Estimates, from a fitted model

# ML-estimated bulk modulus [gigapascals]; ML-estimated mean atomic volume [Å³]; ML-estimated Debye temperature [K]; ML-estimated enthalpy of formation ΔH_f [eV/atom]
TaN0.0297C0.9603 | 348 10.9 592 -0.74
As4 I1 Li4 N1 O6 | 36.0 15.5 290 -1.5
As1 Co3 Mo3 | 261 13.2 423 -0.16
rock salt cobalt monohydride | 199 6.4 600 0.01
VSeP | 110 16.0 431 -0.72
Cu1 O5 Ti2 | 145 10.7 544 -2.7
Hf3 S1 Te1 | 67 22 231 -1.1
Mg0.08Al1.99Fe0.1728Sb0.0072Zn0.74O4 | 211 9.6 747 -3.1
B1 Ga1 | 124 11.8 523 0.01
Ca3 Co1 Nb2 O9 | 153 12.0 527 -3.0
O4 Si3 | 67 12.7 598 -2.7
Mg2.99Y0.01As2 | 52 23 326 -0.76
CeZn3Co3Si4 | 128 14.4 436 -0.51
Pr0.6Nd0.4Pt2 | 153 19.3 238 -1.0
ZrMoNi | 180 16.1 336 -0.26
Eu2Ga2S9Se2Sb2 | 38.6 24 221 -1.0
Cr2CO4 | 116 10.4 545 -1.9
Re1 W22 | 326 15.7 384 -0.01
KTbF4 | 62 15.1 336 -4.0
Ge1 S6 Zn4 | 56 20 321 -0.9
Cl2 Co1 O6 | 23.1 14.0 274 -0.32
Eu1 In3 | 48.1 26 180 -0.49
Cs(OsSb3)4 | 95 25 246 -0.16
Ba0.92Ni4Sb4.64Sn7.36 | 84 23 263 -0.33
Ni2 O7 Os2 | 207 10.2 469 -1.2
As12 Fe4 Mn1 | 117 16.2 405 -0.24
Ge6 Y1 | 76 20 326 -0.24
LiS2 | 34.6 17.8 381 -0.75
Mn0.65B12.35N2 | 220 7.4 1170 -0.39
Pb2In | 38.0 29 102 -0.03
Ba2InReO6 | 150 14.2 379 -2.4
Ir1 O8 W2 | 127 13.5 326 -1.7